Estimated by a model fitted to DFT

Q: What does surrogate HSE06 give for the Cu_i-Ni_i complex in polar orthorhombic hafnium(IV) oxide in Pca21?
A: The pairing energy (> 0 is attractive) for neutral defects is 0.58 eV.